Estimates for ideal, clean interfaces

surrogate r2SCAN+rVV10 predicts that AlNbO4(001) [C2/m] on top of Sr2NI(0001) [R-3m] has a work of separation per unit area of 0.2 J/m². surrogate r2SCAN+rVV10 gives MoP(10-11) [P-6m2] on top of Ti2N(110) [P42/mnm] a work of separation per unit area of 4.5 J/m². surrogate r2SCAN+rVV10 gives Cu3Au(111) on SiO2(001) (α-cristobalite structure) (remark: this method failed a lab check: a work of adhesion's change between two substrates) an interface separation energy of 1.5 J/m². surrogate r2SCAN+rVV10 gives Ir3Ge7(110) [Im-3m] on top of MgB2(10-11) [P6/mmm] a work of separation per unit area of 2.1 J/m². surrogate r2SCAN+rVV10 gives Au(110) [Fm-3m] on top of NdSe(100) [Fm-3m] a work of separation per unit area of 2 J/m². surrogate r2SCAN+rVV10 predicts that the Zr(0001)/Ti-ended Ti5Si3(10−11) (Mn5Si3 type) interface (remark: this method has passed no lab check, and failed one on pairs that react) has an interface separation energy of 3.6 J/m². surrogate r2SCAN+rVV10 predicts that Ia-3 Lu2O3(100) on Pa-3 MgTe2(100) has a work of separation per unit area of 1.2 J/m². surrogate r2SCAN+rVV10 gives Th3P4(110) [I-43d] on top of FeSi(110) [P213] a work of separation per unit area of 2.7 J/m². surrogate r2SCAN+rVV10 predicts that SrMg(110) [Pm-3m] on top of AlGaAs2(100) [P-4m2] [zincblende (110)] (remark: this method failed a lab check: work of separation) has a work of separation per unit area of 1.8 J/m². surrogate r2SCAN+rVV10 predicts that TlInTe2(110) [I4/mcm] on top of CsICl2(01-12) [R-3m] has a work of separation per unit area of 0.3 J/m². surrogate r2SCAN+rVV10 predicts that CoSi(100) [P213] on top of RuAs2(101) [Pnnm] (remark: this method failed a lab check: work of separation) has a work of separation per unit area of 2.9 J/m². surrogate r2SCAN+rVV10 predicts that BaTiF6(01-12) [R-3m] on top of SrTe(100) [Fm-3m] has a work of separation per unit area of 0.5 J/m². surrogate r2SCAN+rVV10 predicts that TaN(100) [Fm-3m] on top of NbGa3(001) [I4/mmm] has a work of separation per unit area of 2.3 J/m². surrogate r2SCAN+rVV10 gives SiO2(100) [I-42d] on top of BaTiF6(01-12) [R-3m] a work of separation per unit area of 2.1 J/m². surrogate r2SCAN+rVV10 gives LuMg(110) [Pm-3m] on top of YPt2(100) [Fd-3m] a work of separation per unit area of 3.3 J/m². surrogate r2SCAN+rVV10 gives R-3c IrF3(01-12) on P3121 AlPO4(10-10) a work of separation per unit area of 1.6 J/m².